Estimates from a network trained on simulations for materials that may not exist (not simulated directly).

Copper interstitial migration in CuInGaO4 (R3m) (ion charge: 2, path: the easiest) was studied in ML-r2SCAN on a learned potential's paths, where its migration barrier equals 0.39 eV. Sulfur vacancy hopping in Al2S3 (R-3c) (ion charge: -2, path: the easiest) was studied in ML-r2SCAN on a learned potential's paths, where its migration barrier equals 1.52 eV. Within ML-HSE06 on a learned potential's paths, vanadium vacancy hopping in NdMn3V4O12 (R-3) (ion charge: 2, path: the easiest) is found to have a migration barrier of 2.03 eV. Within ML-r2SCAN on a learned potential's paths, sulfur interstitial migration in Ti4C2PS (P-6m2) (path: the easiest) is found to have a migration barrier of 0.84 eV.